{"compound": "InY2LiNa2F12", "space_group": "C2/c", "system": "Li vacancy defect (VLi), growth conditions giving the lowest defect formation energy", "method": "ML-r2SCAN with HSE06 band edges", "remark": "further charges may be stable", "formation energy with the Fermi level at midgap [eV]": -0.4}